A fitted model's guesses for materials that may not exist

Calculations on RuICl$_6$ [#15] with ML-r2SCAN+rVV10 yield a cohesive energy of 2.56 eV/atom. Calculations on TlAuCl$_2$ [#166] with ML-r2SCAN+rVV10 yield a cohesive energy of 2.92 eV/atom. Calculations on SrCrSe$_4$ [#88] with ML-DFT-r2SCAN yield a cohesive energy of 3.58 eV/atom. With ML-DFT-r2SCAN, we obtain for TaV$_{15}$Ir$_{64}$ [#5] a cohesive energy of 7.13 eV/atom. With ML-DFT-r2SCAN, we obtain for Pd$_2$Sc$_4$Bi [#12] a cohesive energy of 4.49 eV/atom. Calculations on AgTe$_2$ [#166] with ML-r2SCAN+rVV10 yield a cohesive energy of 2.66 eV/atom. With ML-DFT-r2SCAN, we obtain for Zr$_3$Ru$_2$Cr$_2$Si$_2$ [#38] a cohesive energy of 5.68 eV/atom. With ML-DFT-r2SCAN, we obtain for U$_4$Zr$_5$P$_{10}$ [#2] a cohesive energy of 5.81 eV/atom. Calculations on La$_6$Co$_2$Ir [#128] with ML-r2SCAN+rVV10 yield a cohesive energy of 4.90 eV/atom. With ML-DFT-r2SCAN, we obtain for Ba$_4$Zn$_3$Si$_3$O$_{13}$ [#218] a cohesive energy of 5.57 eV/atom. With ML-DFT-r2SCAN, we obtain for HfZrSnC [#187] a cohesive energy of 6.58 eV/atom. With ML-DFT-r2SCAN, we obtain for La$_2$Ir$_2$Zn [#71] a cohesive energy of 5.42 eV/atom.